formula; space group; case; method; remark; result
Mg12Ta14Si5C9; P-3; (20-21) surface; ML-r2SCAN; -; WF 3.87 eV
BaAg5(10-10) deposited on orthorhombic perovskite BaTiO3(100); -; -; ML-r2SCAN+rVV10 with HSE06 band edges; this method failed a lab check; Schottky barrier to the conduction band 0.11 eV
GeSi3; No. 115; substitutional C on the Ge site (C_Ge), in the growth that favours it most; ML-r2SCAN with HSE06 band edges; further charges may be stable; midgap formation energy 2.06 eV
Nb2AlC; P63/mmc; -; ML-PBEsol; -; electrical resistivity at 300 K 15.4 μΩ cm
RuSb; No. 194; (0001) surface; ML-BEEF-vdW, on RPBE's structures; -; ΔE_OOH* (BEEF-vdW) 3.32 eV
a-SiO2/a-HfO2 (oxide layer: 75% Rb + 25% Ge); -; -; ML-r2SCAN; "a learned potential made the glass; this method failed a lab check; the HfO2 is largely crystalline"; threshold-voltage change (ΔVTH) -1.631 V
MgRh2B; No. 51; -; ML-r2SCAN; -; free-carrier plasma frequency 4.99 eV
Ag2BiO3; No. 52; -; ML-r2SCAN, quasi-harmonic to first order; -; mean linear thermal expansion coefficient at 300 K from r2SCAN 8.8 ppm/°C